Surrogate-model predictions

film of Nb3Si2(100) on Cu3VS4(100) by estimated r2SCAN+rVV10 (remark: this method failed a lab check: work of separation) => work of separation 2.19 J/m²
Fm-3m LaMg3(111) on P4/mbm Ta3B2(100) by estimated r2SCAN+rVV10 => work of separation 3.1 J/m²
film of Ti2AlC(0001) on Os(0001) by estimated r2SCAN+rVV10 => work of separation 5.77 J/m²
Pm-3n W(100) on P-421m BaSe3(001) by estimated r2SCAN+rVV10 (remark: this method failed a lab check: work of separation) => work of separation 3.05 J/m²
Pnma SrHfO3(101) on P-42m AgIn5Se8(001) by estimated r2SCAN+rVV10 => work of separation 0.69 J/m²
I4/mcm Ta2B(001) on P4/nmm AcOCl(001) by estimated r2SCAN+rVV10 (remark: this method failed a lab check: work of separation) => work of separation 0.86 J/m²
film of Nb3Al2C(100) on MoSi2(001) by estimated r2SCAN+rVV10 => work of separation 3.62 J/m²
film of Os(0001) on NiAs(10-11) by estimated r2SCAN+rVV10 => work of separation 3.4 J/m²
film of SnS(100) on KTbS2(10-14) by estimated r2SCAN+rVV10 => work of separation 0.5 J/m²
film of V6Si5(110) on RbNdS2(0001) by estimated r2SCAN+rVV10 (remark: this method failed a lab check: work of separation) => work of separation 0.4 J/m²
Fm-3m Al(100) on Pnnm FeP2(101) by estimated r2SCAN+rVV10 (remark: this method failed a lab check: work of separation) => work of separation 2.67 J/m²
film of CuInSe2(110) on SrTiO3(100) by estimated r2SCAN+rVV10 => work of separation 0.65 J/m²
I4/mmm TiAl3(001) on Fm-3m Au(111) by estimated r2SCAN+rVV10 => work of separation 3.32 J/m²
film of Ba2PdF6(100) on LiF(100) by estimated r2SCAN+rVV10 => work of separation 0.29 J/m²
film of TiC(100) on Tm2O2S(0001) by estimated r2SCAN+rVV10 (remark: this method failed a lab check: work of separation) => work of separation 1.38 J/m²
Os(0001) on YSi(010) (CrB structure) by estimated r2SCAN+rVV10 (remark: this method has passed no lab check, and failed one on pairs that react) => work of separation 3 J/m²
film of MoB(001) on WP2(010) by estimated r2SCAN+rVV10 => work of separation 2.13 J/m²
film of V2AlC(0001) on InGaO3(0001) by estimated r2SCAN+rVV10 (remark: this method failed a lab check: work of separation) => work of separation 3.56 J/m²
film of Ta5Si3(101) on Ta2O5(100) by estimated r2SCAN+rVV10 (remark: this method failed a lab check: work of separation) => work of separation 2.26 J/m²
film of YIr2(110) on NiSb2(010) by estimated r2SCAN+rVV10 => work of separation 2.86 J/m²
film of Os(10-10) on NaCl(100) by estimated r2SCAN+rVV10 (remark: this method failed a lab check: work of separation) => work of separation 0.46 J/m²
film of OsSi(100) on MgO(100) by estimated r2SCAN+rVV10 => work of separation 1.16 J/m²
film of TaAs2(20-1) on cubic TaN(100) by estimated r2SCAN+rVV10 => work of separation 2.11 J/m²
film of Ac(111) on PtCoO2(0001) by estimated r2SCAN+rVV10 => work of separation 5.16 J/m²
P6/mmm FeSn(10-10) on Cmcm NbB(010) by estimated r2SCAN+rVV10 => work of separation 3.16 J/m²
CuAu(101) on MoN(10−10) (δ-MoN structure) by estimated r2SCAN+rVV10 (remark: this method has passed no lab check, and failed one on pairs that react) => work of separation 2.17 J/m²
film of Ag3Sn(100) on HfS3(001) by estimated r2SCAN+rVV10 (remark: this method failed a lab check: work of separation) => work of separation 0.47 J/m²
Cr(110) deposited on ZnAl2O4(001) by estimated r2SCAN+rVV10 (remark: this method failed a lab check: a work of adhesion's change between two substrates) => work of separation 1.58 J/m²
Ni(001) on V2C(111) (ζ-Fe2N structure) by estimated r2SCAN+rVV10 (remark: this method has passed no lab check, and failed one on pairs that react) => work of separation 4.14 J/m²
Pnma PdSi(111) on I4/mcm TiSb2(101) by estimated r2SCAN+rVV10 => work of separation 1.83 J/m²
film of Ni2Si(001) on Sn(100) by estimated r2SCAN+rVV10 => work of separation 2.42 J/m²
P4/mmm CuAu(110) on Pm-3m YB6(110) by estimated r2SCAN+rVV10 => work of separation 2.42 J/m²